Predictions of a model fitted to DFT for materials that may not exist (not calculations)

compound; symmetry; functional; result
Ti5AlIn7Cu2Au; P4/mmm; ML-r2SCAN meta-GGA; magnetisation 0.010 T
Sr2AgAu2; Immm; ML-r2SCAN meta-GGA; interband ε2 (1.5 eV) 15.1